Wherever a method is named below, the value is a machine-learned estimate of what it would give, not a calculation or measurement. Some random noise has been added.

Result for an extra Ru atom between lattice sites attached to the dopant-decorated vacancy PV in Ge, estimated HSE06 level, trapping energy (energy released when the neutral cluster binds one more neutral interstitial): about 3.9 eV.
The estimated HSE06 result for the binding energy (cost of moving the two defects far apart, all species neutral) of interstitial Mn in the first coordination shell of a single Au interstitial in HfSiO4 is 2.6 eV.
The predicted relaxed interfacial work of separation for ZnO(10-10) (wurtzite structure) covered first with 9.0e14 Cl atoms per square centimetre and then with Pd(111) (remark: not checked against measurements), using estimated r2SCAN, is 0.3 J/m2.
The entry for a complex of an adsorbed Ru atom and Cr on the Mo sublattice at nearest-neighbour separation in monolayer MoSe2 records the estimated HSE06 pair binding energy (energy of the isolated neutral defects minus that of the neutral pair) as 1.5 eV.
Q: What is the estimated r2SCAN+rVV10 relaxed separation work for the interface between Ir(111) and TiO2(101) (rutile structure) containing 11.0 atoms of S per square nanometre (remark: this method failed a lab check: a work of adhesion's change between two substrates)? A: about 0.37 J/m2.
Estimated interface segregation energy (referenced to the dopant inside the semiconductor, negative if the best interface site attracts it) for an interface between Li and Si(001) containing an interstitial Pt atom (remark: an idealized interface) (estimated r2SCAN): about -3.14 eV.
For a system consisting of the C_i defect attached to the vacancy-centred Si4V cluster in Ge (remark: all defects neutral), the estimated HSE06 interstitial-to-cluster binding energy is 5.17 eV.
Entry for the nearest-neighbour configuration of F occupying one Ge site and Na substituting for Si in SiGe, ordered as zinc blende (the real alloy is random): estimated HSE06 binding energy (separated minus paired, all defects neutral) = 3.55 eV.
When the nearest-neighbour configuration of interstitial Cu and H occupying one O site in Ga2O3 (C2/m) is treated with estimated HSE06, the complex binding energy (sum of the two neutral formation energies minus that of the neutral pair) is 1.5 eV.
With estimated r2SCAN, the segregation energy per atom (most stable interface position minus a position inside the semiconductor) for Zn on the Si sublattice at the interface between amorphous Zr0.9Al0.1O1.95 and Si(001) (remark: an idealized interface; a learned potential made the glass) is 0.1 eV.
The estimated r2SCAN result for the work of separation (relaxed separated slabs minus the joined interface, per unit area, with the impurity on its preferred side) of delafossite-type PtCoO2(01-12) coated with Ni(001), with 12.3 atoms/nm² of O at the boundary (remark: not checked against measurements) is about 1.3 J/m2.
We report the estimated r2SCAN+rVV10 work of separation (relaxed, with the impurity staying on whichever surface gives the lower energy) for a film of Mo(110) on Nb2O5(111) (B-type pentoxide structure) with 11.9 atoms of C per square nanometre at the interface (remark: this method failed a lab check: a work of adhesion's change between two substrates) as about 0.87 J/m2.
Modelling the Ni2Ge (Co2Si type)/Si(110) heterointerface hosting an extra W atom between lattice sites (remark: an idealized interface) with estimated r2SCAN, one finds that the interface segregation energy (referenced to the dopant inside the semiconductor, negative if the best interface site attracts it) is about -2.6 eV.
Note that the estimated HSE06 binding energy (cost of moving the two defects far apart, all species neutral) for H occupying one Ge site paired with O at a site normally held by Si at nearest-neighbour distance in SiGe, ordered as zinc blende (the real alloy is random) is about 2.3 eV.
Result for the W(110)/N-ended tungsten carbide-type TaN(10-12) interface with 1.1e15 P atoms per square centimetre (remark: this method has passed no lab check, and failed one on pairs that react), estimated r2SCAN+rVV10 level, work of separation (relaxed separated slabs minus the joined interface, per unit area, with the impurity on its preferred side): 1.65 J/m2.
Based on estimated HSE06, the association energy (energy released on pairing, with all species neutral) for Cu substituting for Ge in the first coordination shell of substitutional W in Ge (Fd-3m) is estimated at 0.9 eV.
For a complex of the Ta interstitial and Li substituting for Ge at nearest-neighbour separation in Ge (Fd-3m), we find the estimated HSE06 binding energy (neutral pair relative to its separate neutral parts, positive if bound) to be 2.09 eV.
For the pairwise binding energy for the nearest-neighbour pair of the Br_S substitutional defect and an adsorbed Cl atom in monolayer MoS2 (remark: all defects neutral), the estimated HSE06 value is 1.9 eV.
